Estimates, from a fitted model

For each compound: ML-estimated formation enthalpy per atom [eV/atom]; ML-estimated thermal conductivity [W/(m K)]; ML-estimated temperature of fusion [K]; ML-estimated average volume per atom [Å³]
Nd₂O₂S₂, -2.9 3.27 1905 18.50
KBi₂PF₁₂, -2.7 0.75 716 14.57
TbLaO3 (P63cm), -3.8 3.40 2496 16.17
LaCd2, -0.37 13.4 1227 26.6
BaSiBr₆ (No. 166), -1.6 0.60 689 32.3
TmAgS₂ (thulium silver sulfide) (No. 113), -1.5 1.11 1457 21.7
SiIn, 0.08 14.9 693 22.9
O₂₁P₇Pb₂Rb₃, -2.3 1.21 1046 15.37
Rb₂Al₂H₂O₅, -2.4 1.51 1091 13.80
HoTlSe₂ (holmium thallium selenide), -1.5 1.10 1564 28.3
intermetallic V₁₁Fe, -0.06 26.9 1903 13.50
Na₃ErH₆ (sodium erbium hydride), -0.40 2.98 888 12.49
Fe₄C₃ (iron carbide), 0.07 11.3 1531 8.91
KRbFeF₄ (potassium rubidium iron fluoride), -2.8 1.46 1036 16.71
InPd2 (P6/mmm), -0.58 41.9 1488 16.16
K3As4O7F9, -2.1 1.78 652 15.01
GeIr₃ (No. 225), -0.18 6.6 1817 14.11
Rb3CeV13, 0.15 5.6 1250 21.7
Zr₄S₃ (zirconium sulfide), -1.5 11.8 2101 19.42
Ag₂GeO₃, -1.0 1.15 1026 14.25
Cr₄TeC₂O₁₉, -1.4 2.65 597 14.71
CaO₂ (calcium oxide), -2.3 5.5 1671 12.15
Co2MoAl, -0.27 22.8 1818 12.63
Ba₅VN₅ (barium vanadium nitride), -1.0 1.47 1373 21.8
GaNZr₃, -1.2 16.2 2167 17.07
Mg₀.₈₁Ti₀.₁₉N (magnesium titanium nitride), -1.1 6.7 1821 11.37
Fe₂GeS₄, -0.52 2.12 1315 18.74
P₈N, -0.03 10.0 881 18.90
Cu(GaO₂)₂, -1.9 6.2 1599 10.30
HoBrO (No. 129), -3.3 3.37 1680 19.78
AgSbC, 0.68 6.2 844 20.8
V2Se5, -0.64 1.67 1073 20.5